Calculated results with some random noise added

According to approximate HSE06 hybrid DFT, Zn on Ga's site next to a vacancy of N in wurtzite GaN [P63mc] has a complex binding energy (> 0 is attractive) for neutral pair from neutral constituents of 4.28 eV.